Estimated by a model fitted to DFT

* Ca(001) on Al2O3(01−12) (corundum structure): ML-r2SCAN+rVV10 (remark: this method failed a lab check: a work of adhesion's change between two substrates) W_sep 1.21 J m-2
* cubic CdTe(100)/trigonal ZrSe2(0001) stack: ML-r2SCAN+rVV10 W_sep 0.27 J m-2
* orthorhombic Cu3Ge(001)/cubic Ge(110) stack: ML-r2SCAN+rVV10 (remark: this method failed a lab check: work of separation) W_sep 1.86 J m-2
* rhombohedral NaErS2(0001)/wurtz-stannite Cu2HgSiSe4(010) stack: ML-r2SCAN+rVV10 W_sep 0.34 J m-2